Calculated results with some random noise added

According to approximate hybrid DFT (HSE06), a complex of Mg incorporated on the Hf sublattice and C incorporated on the O sublattice in monoclinic HfO2 has an E_bind for (C_O-Mg_Hf)²⁺ formed from C_O⁴⁺ + Mg_Hf²⁻ (energy cost of separating the pair) of 3.54 eV.

According to approximate hybrid DFT (HSE06), a complex of C incorporated on the Ga sublattice and C incorporated on the Ga sublattice in alpha-GaN has an E_bind for (C_Ga-C_Ga)³⁺ formed from C_Ga¹⁺ + C_Ga²⁺ (energy cost of separating the pair) of 0.96 eV.